Rough figures, taken from calculations and perturbed at random

| formula | system | theory | trap level E_t − E_v (-/2-) [eV] |
|---|---|---|---|
| monoclinic HfO2 | W_{Hf}-La_{Hf} | approximate HSE06 | 5.36 |